Values estimated by a neural network (not first-principles results).

We ran ML-RPBE on the (10-11) surface of Pt3Bi4Se2 [P3] and found that its E_ads(N) from RPBE is 1.73 eV. When the (010) surface of Si2B7 [Pbam] is calculated with ML-BEEF-vdW, on RPBE's structures, the BEEF-vdW oxygen adsorption energy E_ads is -1.47 eV. When the (111) surface of Sr2Ca6Ir [Fm-3m] is calculated with ML-RPBE, the E_ads(O) from RPBE is -2.44 eV. When the (001) surface of Y5Rh4In [P4/mmm] is calculated with ML-r²SCAN, the r²SCAN ΔE_ads(H) is -0.79 eV. We ran ML-RPBE on the (0001) surface of Pd3SnBi5 [P31m] and found that its E_ads(O) from RPBE is 1.12 eV. When the (001) surface of Ca5Sn2 [Cccm] is calculated with ML-RPBE, the E_ads(H) from RPBE is -0.74 eV. We ran ML-RPBE on the (100) surface of Nb3InN [Pm-3m] and found that its E_ads(H) from RPBE is -0.52 eV. We ran ML-RPBE on the (011) surface of BiNi3O6 [P2_12_12_1] and found that its RPBE adsorption energy of COOH is -0.78 eV. When the (11-20) surface of ordered Mg0.5Zn0.5Te [R3m] is calculated with ML-RPBE, the RPBE adsorption energy of OH is 0.58 eV. We ran ML-RPBE on the (211) surface of CaZn3Pt4O12 [Im-3] and found that its E_ads(H) from RPBE is -1.58 eV. When the (10-17) surface of Mg2V3In2Ga2N2 [R-3m] is calculated with ML-RPBE, the E_ads(O) from RPBE is -1.32 eV. We ran ML-RPBE on the (0001) surface of Mg4Au2Ga [R-3m] and found that its E_ads(N) from RPBE is 0.73 eV.